Machine-learning estimates, not calculations

[ML-predicted r2SCAN] orthorhombic NiSi, Cu_Si-V_Si pair: migration barrier = 1.66 eV
[ML-HSE06] Si [Fd-3m], Zr migration by the interstitial mechanism, diamond-cubic, charge +1: migration barrier = 2.43 eV